These calculated values have been blurred a little, so none is exact.

Going by approximate r2SCAN+rVV10 with HSE06 band edges, the hole barrier for a hexagonal Hf(10-11) contact on SiC(110) [F-43m] (remark: this method failed a lab check: a barrier's change between two metals on one substrate) should be 1.4 eV.
We report the approximate r2SCAN with HSE06 band edges hole barrier for the crystalline ScTiN2/a-ZrO2 interface (remark: a learned potential made the glass; doubtful) as 4.33 eV.
Within the approximate r2SCAN+rVV10 with HSE06 band edges approximation, the hole barrier for an orthorhombic FeAl6(001) contact on triclinic In4Sn3O12(001) (remark: this method failed a lab check: a barrier's change between two metals on one substrate) takes the value 4.16 eV.
Entry for the a-Sc0.7Nb0.3O1.8–Si interface (remark: a learned potential made the glass; this method failed its lab check): approximate r2SCAN with hybrid band edges hole barrier = about 3.7 eV.
With approximate r2SCAN+rVV10 with HSE06 band edges, the hole barrier for a hexagonal TiSe(10-10) contact on TiO2(101) [I41/amd] (remark: this method failed a lab check: a barrier's change between two metals on one substrate) is 3.32 eV.
Note on a Tl contact to InGaAs2(110) (remark: this method failed a lab check: a barrier's change between two contacts on one III–V crystal; this method failed a lab check: a barrier's change between two nitrides or other such compounds on Si or Ge): hole barrier with approximate r2SCAN with HSE06 band edges is about 0.52 eV.
In the case of an α-Pt2Si(112) contact on cubic CdTe(110) (remark: this method failed a lab check: a barrier's change between two metals on one substrate), the hole barrier from approximate r2SCAN+rVV10 with HSE06 band edges is about 1.51 eV.
When the RhZn/a-ZrO2 interface (remark: a learned potential made the glass; doubtful) is treated with approximate r2SCAN with HSE06 band edges, the hole barrier is 3.9 eV.
